Machine-learning estimates (not first-principles results)

We ran ML-r2SCAN shifted to the HSE06 gap + SOC on cubic TaNiGa (space group F-43m) and found that its absorption coefficient at 589 nm from direct transitions is 53.4 per μm.
We ran ML-r2SCAN shifted to the HSE06 gap on K4BaSi3O9 (space group R32) and found that its absorption coefficient at 589 nm from direct transitions is 0.0 per μm.
We ran ML-r2SCAN+rVV10 shifted to the HSE06 gap on rhombohedral CsAcSiTe3 (space group R-3) and found that its absorption coefficient at 589 nm from direct transitions is 0.0 per μm.
We ran ML-r2SCAN shifted to the HSE06 gap on MgSiAsP (space group I212121) and found that its absorption coefficient at 589 nm from direct transitions is 0.1 per μm.
We ran ML-r2SCAN+rVV10 shifted to the HSE06 gap on tetragonal MgSe2 (space group I4/mmm) and found that its absorption coefficient at 589 nm from direct transitions is 0.4 per μm.
We ran ML-r2SCAN+U shifted to the HSE06 gap on AgCoVO4 (space group Imma) and found that its absorption coefficient at 589 nm from direct transitions is 0.0 per μm.
When C11H18Cl2F4OPdS (space group P-1) is calculated with ML-r2SCAN+rVV10 shifted to the HSE06 gap, the absorption coefficient at 589 nm from direct transitions is 0.0 per μm.
When hexagonal Ca4La3O3(BO3)3(CO3) (space group P63) is calculated with ML-r2SCAN+U shifted to the HSE06 gap, the absorption coefficient at 589 nm from direct transitions is 0.0 per μm.
We ran ML-r2SCAN shifted to the HSE06 gap on monoclinic BiInAl2S6 (space group C2/c) and found that its absorption coefficient at 589 nm from direct transitions is 0.0 per μm.
We ran ML-r2SCAN+rVV10 shifted to the HSE06 gap on rhombohedral Ca3SnAt8 (space group R-3m) and found that its absorption coefficient at 589 nm from direct transitions is 0.0 per μm.
We ran ML-r2SCAN+U shifted to the HSE06 gap on In7ZnTe10Cl3 (space group Fm-3m) and found that its absorption coefficient at 589 nm from direct transitions is 6.9 per μm.
When monoclinic PbCoBiO5 (space group C2/c) is calculated with ML-r2SCAN+U shifted to the HSE06 gap, the absorption coefficient at 589 nm from direct transitions is 0.5 per μm.
When CaPuI6 (space group R-3) is calculated with ML-r2SCAN+rVV10 shifted to the HSE06 gap, the absorption coefficient at 589 nm from direct transitions is 12.6 per μm.
We ran ML-r2SCAN shifted to the HSE06 gap on monoclinic RuOF2 (space group C2/c) and found that its absorption coefficient at 589 nm from direct transitions is 4.6 per μm.
We ran ML-r2SCAN+rVV10 shifted to the HSE06 gap on triclinic Ga2CeBr6 (space group P-1) and found that its absorption coefficient at 589 nm from direct transitions is 0.6 per μm.
When orthorhombic TlYMnS3 (space group Cmcm) is calculated with ML-r2SCAN+rVV10 shifted to the HSE06 gap, the absorption coefficient at 589 nm from direct transitions is 0.0 per μm.